Estimates from a network trained on simulations for materials that may not exist (not simulated directly)

[ML-r²SCAN+rVV10] Tl2LaNpS4 (P2/m), T/K = 300: isotopically pure lattice thermal conductivity = 1.26 W/m-K
[ML-r2SCAN] amorphous B77Zn12Ge11 oxide (remark: a learned potential made the glass): static dielectric constant = 4.66